# Output of a DFT surrogate for possibly hypothetical materials

At the ML-r2SCAN level, Cr(OH)2·H2O (P1) shows a static dielectric constant ε0 of 6.8.
According to ML-r2SCAN+rVV10 with HSE06 band edges, the Co(10-10)/GaSe monolayer contact (remark: this method failed a lab check) has an Ec − EF at the interface of 0.76 eV.
According to ML-r2SCAN with HSE06's shift, a-(SiO2)0.889(P2O5)0.078(B2O3)0.033 (remark: a learned potential made the glass; this method failed a lab check) has an estimated optical band gap Eg from the Tauc plot of 7.97 eV.
According to ML-r2SCAN+U, LaCrSO6 (P-31c, #163) has a hole effective mass of 6.9 mₑ.
According to ML-r2SCAN+rVV10, Zn4P2O (I4mm, #107) has a hole effective mass of 0.45 mₑ.
At the ML-r2SCAN level, a neutral C monovacancy (VC) in CaScCH (P63mc, #186) (C-rich chemical potentials) shows an E_form of 1.42 eV.
According to ML-RPBE, the (100) surface of La6YAg2 (C2/m) has a ΔE_CO* (RPBE) of -2.49 eV.
At the ML-HSE06 + spin-orbit coupling level, Mg0.375Cd0.1875Zn0.4375O/In0.0625Al0.875Ga0.0625N on ZnO(0001) (remark: this method failed a lab check) shows a band offset VBM(first layer) − VBM(second layer) of 0.20 eV.